Machine-learning estimates, not calculations

| Compound | Functional | Remark | Result |
|---|---|---|---|
| tetragonal Sn (110)/cubic TmAu (110) | ML-predicted r2SCAN+rVV10 | - | work of separation (WoS) 1.93 J/m^2 |
| B2 PrCd (110)/tetragonal Sn (100) | ML-predicted r2SCAN+rVV10 | - | work of separation (WoS) 1.72 J/m^2 |
| α-W (111)/hexagonal Ho (101̄0) | ML-predicted r2SCAN+rVV10 | - | work of separation (WoS) 3.86 J/m^2 |
| orthorhombic Sr₂SnS₄ (100)/orthorhombic Sc₂Te₃ (001) | ML-predicted r2SCAN+rVV10 | - | work of separation (WoS) 0.64 J/m^2 |
| Be (0001)/PdCoO₂ (011̄1) | ML-predicted r2SCAN+rVV10 | this method has passed no lab check, and failed one on pairs that react | interfacial cleavage energy 3.52 J/m^2 |
| cubic VH₂ (111)/cubic BN (110) | ML-predicted r2SCAN+rVV10 | this method failed a lab check: work of separation | work of separation (WoS) 1.45 J/m^2 |
| orthorhombic PbCl₂ (100)/tetragonal GeO₂ (100) | ML-predicted r2SCAN+rVV10 | - | work of separation (WoS) 0.48 J/m^2 |
| Fm-3m TbAs(100) on Ccce AuSn4(010) | ML-predicted r2SCAN+rVV10 | - | work of separation (WoS) 0.81 J/m^2 |
| polar orthorhombic ZrO₂ (100)/λ-NdBO₃ (101) | ML-predicted r2SCAN+rVV10 | - | work of separation (WoS) 1.66 J/m^2 |
| tetragonal CdGeAs₂ (100)/hexagonal AlN (0001)A | ML-predicted r2SCAN+rVV10 | - | work of separation (WoS) 2.38 J/m^2 |
| Pnma GdAlO3(001) on Fm-3m CsF(110) | ML-predicted r2SCAN+rVV10 | - | work of separation (WoS) 0.61 J/m^2 |
| hexagonal SrIn₂P₂ (0001)/α-ZnAl₂S₄ (111) | ML-predicted r2SCAN+rVV10 | - | work of separation (WoS) 1.32 J/m^2 |